Machine-learning estimates, not calculations

When silicon on the carbon site paired with a copper atom at an interstitial site in diamond is calculated with estimated HSE06 (remark: shallow levels aren't counted), the E(0/-1) − E_VBM is 4.2 eV.
We ran surrogate DFT-HSE06 on F on Si's site next to interstitial vanadium (V, which isn't a vacancy) in 4H-SiC [P63mc] (remark: shallow levels aren't counted) and found that its (-1/-2) double acceptor level above the valence band is 2.92 eV.
We ran estimated HSE06 on Cd substituting for In next to interstitial C in bixbyite In2O3 (remark: shallow levels aren't counted) and found that its transition level above valence band (+3/+1) is 2.29 eV.
We ran estimated HSE06 on an extra H atom between lattice sites as a nearest neighbour of I substituting for As in zinc-blende GaAs [F-43m] (remark: shallow levels aren't counted) and found that its (+3/+1) level measured from the valence band maximum is 0.01 eV.
When a Cu_Zn substitution paired with a Na atom at an interstitial site in wurtzite ZnO [P63mc] is calculated with surrogate HSE06 (remark: shallow levels aren't counted), the ε(+1/0) above the valence band maximum is 1.86 eV.
When the first-neighbour pair formed by the Hf_Al substitutional defect and N at an interstitial site in α-Al2O3 [R-3c] is calculated with estimated HSE06 (remark: shallow levels aren't counted), the -1/-2 thermodynamic level (from VBM) is 7.62 eV.
When the nearest-neighbour pair of the W_Ga substitutional defect and S at a site normally held by O in monoclinic Ga2O3 is calculated with surrogate HSE06 (remark: shallow levels aren't counted), the transition level above valence band (+2/+1) is 2.29 eV.
When substitutional La on the Ce site as a nearest neighbour of a single Se atom replacing O in ceria (CeO2) is calculated with ML-predicted HSE06 (remark: shallow levels aren't counted), the transition level for +1/-1 relative to the VBM is 1.59 eV.
We ran estimated HSE06 on Te on the S sublattice with an empty S lattice site as its nearest neighbour in zinc-blende ZnS [F-43m] (remark: shallow levels aren't counted) and found that its energy of the +2/0 transition above the valence band top is 1.53 eV.
When the complex formed by substitutional Sr on the Hf site and interstitial vanadium in monoclinic hafnium oxide [P2_1/c, no. 14] is calculated with ML-predicted DFT-HSE06 (remark: shallow levels aren't counted), the transition level above valence band (-1/-2) is 4.49 eV.
We ran surrogate HSE06 on a nearest-neighbor pair of Na substituting for Ga and Al substituting for Ga in α-GaN (remark: shallow levels aren't counted) and found that its ε(+1/0) referenced to the valence band edge is 0.12 eV.
We ran ML-estimated HSE06 on N on O's site next to interstitial Be in HfZrO4 [Pc] (an ordered alloy) (remark: shallow levels aren't counted) and found that its ε(+7/+5) referenced to the valence band edge is 1.03 eV.
We ran estimated HSE06 on Nb at a site normally held by Al as a nearest neighbour of the Lu-on-Al substitution in wurtzite AlN (remark: shallow levels aren't counted) and found that its ε(0/-1) − E_V is 5.11 eV.
We ran ML-estimated HSE06 on the La_Si-K_i complex in β-Si3N4 (remark: shallow levels aren't counted) and found that its +2/+1 charge-state transition energy above the VBM is 0.1 eV.
When carbon on the silicon site paired with phosphorus substituting for silicon in diamond cubic Si [Fd-3m] is calculated with surrogate HSE06 (remark: shallow levels aren't counted), the E(+1/0) − E_VBM is 0.66 eV.
When a single Cu vacancy next to the P_Cu substitutional defect in Cu2O [Pn-3m] is calculated with estimated HSE06 (remark: shallow levels aren't counted), the location of ε(+1/0) above the valence band edge is 1.19 eV.
We ran ML-predicted HSE06 on a substitutional Al impurity at the Sn site adjacent to vanadium in an interstitial position in rutile stannic oxide [#136] (remark: shallow levels aren't counted) and found that its (+1/0) charge transition level above the VBM is 2.82 eV.
When O on N's site next to Zr on B's site in h-BN [P63/mmc] is calculated with estimated HSE06 (remark: shallow levels aren't counted), the 0/-1 charge-state transition energy above the VBM is 5.25 eV.
We ran estimated HSE06 on the Sc_O-Ta_Sc complex in cubic Sc2O3 [Ia-3] (remark: shallow levels aren't counted) and found that its ε(-1/-2) referenced to the valence band edge is 5.4 eV.
We ran ML-estimated HSE06 on an interstitial Fe atom and F on the Se sublattice on neighbouring sites in zinc-blende ZnSe [F-43m] (remark: shallow levels aren't counted) and found that its transition level above valence band (0/-1) is 2.23 eV.
We ran ML-predicted HSE06 on a F_O substitution next to potassium in place of one silicon atom in quartz (SiO2) [P3221] (remark: shallow levels aren't counted) and found that its ε(0/-1) above the valence band maximum is 2.29 eV.
We ran ML-predicted HSE06 on the Be monovacancy next to one As atom in place of a host O atom in wurtzite BeO (remark: shallow levels aren't counted) and found that its 0/-1 charge-state transition energy above the VBM is 3.28 eV.
When the nearest-neighbour configuration of Au occupying one Ge site and As substituting for Ge in diamond-cubic Ge [Fd-3m] is calculated with ML-predicted HSE06 (remark: shallow levels aren't counted), the ε(-1/-2) − E_V is 0.71 eV.
We ran estimated HSE06 on the Re-on-Al substitution next to the B_Al substitutional defect in rhombohedral LaAlO3 (remark: shallow levels aren't counted) and found that its ε(0/-1) above the valence band maximum is 4.64 eV.